compound; symmetry; case; method; E_vac − EF [eV]
rhombohedral CoPtFe3 (2-1-13); R-3, No. 148; -; ML-r²SCAN; 4.83
MgOs3B4; Cmcm; (130) surface; ML-r²SCAN; 4.73
orthorhombic CaTmLa2O6 (010); Pmn21, No. 31; -; ML-r²SCAN; 5.37
LiScPd6B; P42/mmc; (112) surface; ML-r²SCAN; 4.43